A fitted model's guesses for known or invented materials (not simulated directly).

When substitutional N on the O site (N<sub>O</sub>) in BaSb<sub>2</sub>O<sub>6</sub> (barium antimonate) in P-31m, no. 162 (defect formation energy minimized over growth conditions) is calculated with ML-r²SCAN with HSE06 band edges (remark: further charges may be stable), the E<sub>form</sub> at the VBM (q = -1) is 6.49 eV. We ran ML-r²SCAN with HSE06 band edges on Sb on Ge's site in GeS2 in I-42d (in the growth that favours it most) (remark: further charges may be stable) and found that its E<sub>form</sub> at the VBM (q = -1) is 3.18 eV. When substitutional O on the Te site (O<sub>Te</sub>) in Mg<sub>4</sub>Te<sub>3</sub>S in Pmn2<sub>1</sub>, no. 31 (defect formation energy minimized over growth conditions) is calculated with ML-r²SCAN+rVV10 with HSE06 band edges (remark: further charges may be stable), the E<sub>form</sub> at the VBM (q = -1) is 4.94 eV. When substitutional Cl on the O site (Cl<sub>O</sub>) in Zr<sub>3</sub>O<sub>3</sub>N<sub>2</sub> in Cm, no. 8 (defect formation energy minimized over growth conditions) is calculated with ML-r²SCAN with HSE06 band edges (remark: further charges may be stable), the E<sub>form</sub> at the VBM (q = -1) is 5.81 eV. When substitutional Ge on the P site (Ge<sub>P</sub>) in Ca<sub>5</sub>P<sub>8</sub> in C2/m, no. 12 (defect formation energy minimized over growth conditions) is calculated with ML-r²SCAN with HSE06 band edges (remark: further charges may be stable), the E<sub>form</sub> at the VBM (q = -1) is 1.43 eV. We ran ML-r²SCAN with HSE06 band edges on N on O's site in RaScTaO5 in P-3 (in the growth that favours it most) (remark: further charges may be stable) and found that its E<sub>form</sub> at the VBM (q = -1) is 4.10 eV. When substitutional Cl on the O site (Cl<sub>O</sub>) in TlVO<sub>3</sub> (thallium metavanadate) in Pc, no. 7 (defect formation energy minimized over growth conditions) is calculated with ML-r²SCAN with HSE06 band edges (remark: further charges may be stable), the E<sub>form</sub> at the VBM (q = -1) is 5.20 eV. When substitutional N on the O site (N<sub>O</sub>) in AlGeO<sub>3</sub> in P-31m, no. 162 (defect formation energy minimized over growth conditions) is calculated with ML-r²SCAN with HSE06 band edges (remark: further charges may be stable), the E<sub>form</sub> at the VBM (q = -1) is 5.61 eV. We ran ML-r²SCAN+rVV10 with HSE06 band edges on substitutional F on the Se site (F<sub>Se</sub>) in Ag<sub>3</sub>VSe<sub>3</sub>S in R3m, no. 160 (defect formation energy minimized over growth conditions) (remark: further charges may be stable) and found that its E<sub>form</sub> at the VBM (q = -1) is 2.95 eV. We ran ML-r²SCAN with HSE06 band edges on substitutional N on the O site (N<sub>O</sub>) in PbO<sub>3</sub> in P-42<sub>1</sub>m, no. 113 (defect formation energy minimized over growth conditions) (remark: further charges may be stable) and found that its E<sub>form</sub> at the VBM (q = -1) is 5.35 eV. We ran ML-r²SCAN with HSE06 band edges on substitutional Si on the B site (Si<sub>B</sub>) in BaGa(BO<sub>3</sub>)F<sub>2</sub> in P6<sub>3</sub>/m, no. 176 (defect formation energy minimized over growth conditions) (remark: further charges may be stable) and found that its E<sub>form</sub> at the VBM (q = -1) is 8.53 eV. When N on As's site in Ba2Si2AsP3 in R-3 (in the growth that favours it most) is calculated with ML-r²SCAN with HSE06 band edges (remark: further charges may be stable), the E<sub>form</sub> at the VBM (q = -1) is 3.53 eV. When In on Cd's site in CdZn4Te5 in I-4m2 (in the growth that favours it most) is calculated with ML-r²SCAN+rVV10 with HSE06 band edges (remark: further charges may be stable), the E<sub>form</sub> at the VBM (q = -1) is 2.83 eV. When Al vacancy in ZnAlPS in R3m (in the growth that favours it most) is calculated with ML-r²SCAN with HSE06 band edges (remark: further charges may be stable), the E<sub>form</sub> at the VBM (q = -1) is 5.03 eV. We ran ML-r²SCAN with HSE06 band edges on interstitial Hg in Hg2PuF8 in C2 (in the growth that favours it most) (remark: further charges may be stable) and found that its E<sub>form</sub> at the VBM (q = -1) is 5.41 eV. We ran ML-r²SCAN with HSE06 band edges on substitutional Hf on the Ta site (Hf<sub>Ta</sub>) in HoTaO<sub>4</sub> (holmium tantalate) in C2/c, no. 15 (defect formation energy minimized over growth conditions) (remark: further charges may be stable) and found that its E<sub>form</sub> at the VBM (q = -1) is 2.45 eV. When substitutional Li on the Cd site (Li<sub>Cd</sub>) in Zn<sub>2</sub>Cd<sub>15</sub>Hg<sub>3</sub>Te<sub>12</sub>Se<sub>8</sub> in P321, no. 150 (defect formation energy minimized over growth conditions) is calculated with ML-r²SCAN+rVV10 with HSE06 band edges (remark: further charges may be stable), the E<sub>form</sub> at the VBM (q = -1) is 0.79 eV. We ran ML-r²SCAN+rVV10 with HSE06 band edges on C on S's site in BPS4 in I222 (in the growth that favours it most) (remark: further charges may be stable) and found that its E<sub>form</sub> at the VBM (q = -1) is 5.63 eV. When interstitial H in Cu2Al2Te3S in C2 (in the growth that favours it most) is calculated with ML-r²SCAN+rVV10 with HSE06 band edges (remark: further charges may be stable), the E<sub>form</sub> at the VBM (q = -1) is 2.40 eV. When substitutional Th on the Ca site (Th<sub>Ca</sub>) in Ca<sub>2</sub>Si (dicalcium silicide) in Pnma, no. 62 (defect formation energy minimized over growth conditions) is calculated with ML-r²SCAN with HSE06 band edges (remark: further charges may be stable), the E<sub>form</sub> at the VBM (q = -1) is 2.26 eV. We ran ML-r²SCAN with HSE06 band edges on the Gd self-interstitial (Gd<sub>i</sub>) in GdBiO<sub>3</sub> in Cm, no. 8 (defect formation energy minimized over growth conditions) (remark: further charges may be stable) and found that its E<sub>form</sub> at the VBM (q = -1) is 8.57 eV. We ran ML-r²SCAN with HSE06 band edges on substitutional Sb on the Te site (Sb<sub>Te</sub>) in Cu<sub>2</sub>Ga<sub>2</sub>TeS<sub>3</sub> in C2, no. 5 (defect formation energy minimized over growth conditions) (remark: further charges may be stable) and found that its E<sub>form</sub> at the VBM (q = -1) is 1.77 eV. When the O self-interstitial (O<sub>i</sub>) in Zn<sub>3</sub>Mo<sub>2</sub>O<sub>9</sub> in P2<sub>1</sub>/m, no. 11 (defect formation energy minimized over growth conditions) is calculated with ML-r²SCAN with HSE06 band edges (remark: further charges may be stable), the E<sub>form</sub> at the VBM (q = -1) is 4.86 eV. We ran ML-r²SCAN with HSE06 band edges on a N_O center in Pu3NaCs4O12 in Im-3m (in the growth that favours it most) (remark: further charges may be stable) and found that its E<sub>form</sub> at the VBM (q = -1) is 5.37 eV.